Estimates for ideal, clean interfaces

crystal, theory, remark, interfacial work of separation [J/m2]
K3OI(100)/c-BN(100) interface, ML-predicted r2SCAN+rVV10, -, 3.12
CaSnF6(01-12)/cesium auride (110) interface, ML-predicted r2SCAN+rVV10, -, 0.49
KLaO2(10-14)/potassium chloride (110) interface, ML-predicted r2SCAN+rVV10, -, 0.38
V3S(110)/calcium sulfate (010) interface, ML-predicted r2SCAN+rVV10, this method failed a lab check: work of separation, 0.55
LaNi2(110)/copper(100) interface, ML-predicted r2SCAN+rVV10, -, 3.17
hafnium pentatelluride (021)/Ta3AlC2(0001) interface, ML-predicted r2SCAN+rVV10, -, 2.33
scandium monosulfide (100)/trigonal lanthanum oxide (01-11) interface, ML-predicted r2SCAN+rVV10, this method failed a lab check: work of separation, 1.09
niobium(110)/antimony selenide (100) interface, ML-predicted r2SCAN+rVV10, this method failed a lab check: work of separation, 2.73
LiTl(100)/indium monotelluride (100) interface, ML-predicted r2SCAN+rVV10, -, 1.04
AgMg(110)/hafnium oxide (110) (polar orthorhombic hafnia type) interface, ML-predicted r2SCAN+rVV10, this method failed a lab check: a work of adhesion's change between two substrates, 1.43
P-6m2 NbN(10-12) on R-3m CuRhO2(10-11), ML-predicted r2SCAN+rVV10, this method failed a lab check: work of separation, 4.69
tungsten monoboride (001)/dinickel germanide (001) interface, ML-predicted r2SCAN+rVV10, -, 4.21
trinickel silicide (111)/tin dioxide (101) interface, ML-predicted r2SCAN+rVV10, this method failed a lab check: work of separation, 2.06
nickel(001)/δ-MoN-type molybdenum mononitride (10−11) interface, ML-predicted r2SCAN+rVV10, "this method has passed no lab check, and failed one on pairs that react", 3.77
AuSn(10-11)/AgCd2GaS4(100) interface, ML-predicted r2SCAN+rVV10, this method failed a lab check: work of separation, 0.78
aluminum(100)/strontium pyroniobate (010) interface, ML-predicted r2SCAN+rVV10, this method failed a lab check: work of separation, 0.76
Pt3Sn(111)/B-ended aluminium diboride-type scandium diboride (0001) interface, ML-predicted r2SCAN+rVV10, "this method has passed no lab check, and failed one on pairs that react", 3.67
titanium trialuminide (112)/sodium bifluoride (01-12) interface, ML-predicted r2SCAN+rVV10, this method failed a lab check: work of separation, 0.57
Cmc21 Si2N2O(110) on Pnma Sr2Ge(100), ML-predicted r2SCAN+rVV10, -, 2.5
hexagonal niobium nitride (10-10)/silver sulfate (111) interface, ML-predicted r2SCAN+rVV10, this method failed a lab check: work of separation, 0.78
CuAu3(110)/platinum silicide (101) interface, ML-predicted r2SCAN+rVV10, -, 2.69
P63/mmc Ru(10-10) on Fm-3m CoSi2(111), ML-predicted r2SCAN+rVV10, -, 4.35
yttrium monosilicide (111)/samarium oxysulfide (0001) interface, ML-predicted r2SCAN+rVV10, this method failed a lab check: work of separation, 1.39
magnesium(10-11)/CoGa(110) interface, ML-predicted r2SCAN+rVV10, -, 2.2
nickel(111)/FeB-type titanium monosilicide (210) interface, ML-predicted r2SCAN+rVV10, "this method has passed no lab check, and failed one on pairs that react", 4.01
Ir(111) on BaSO4(100) (baryte structure), ML-predicted r2SCAN+rVV10, this method failed a lab check: a work of adhesion's change between two substrates, 0.57
tantalum tetratelluride (100)/niobium monoboride (010) interface, ML-predicted r2SCAN+rVV10, -, 2.83
monoclinic molybdenum dioxide (010)/trititanium aluminide (10-10) interface, ML-predicted r2SCAN+rVV10, -, 4.24
Mo5Ge3(110)/ruthenium(0001) interface, ML-predicted r2SCAN+rVV10, -, 4.5
vanadium monoboride (111)/potassium nitrate (11-20) interface, ML-predicted r2SCAN+rVV10, this method failed a lab check: work of separation, 1.23
I4/mmm Mn2Au(001) on Pm-3m SrMg(100), ML-predicted r2SCAN+rVV10, -, 2.29
β-W(100)/Ta2GaC(0001) interface, ML-predicted r2SCAN+rVV10, -, 5.82